ML-r2SCAN gives the (103̄) facet of monoclinic Cr₈SiSnTe₁₆ in C2/m a work function of 4.99 eV.
ML-r2SCAN predicts that the (001) surface of TaIrPd2 in P4/mmm has a work function of 4.23 eV.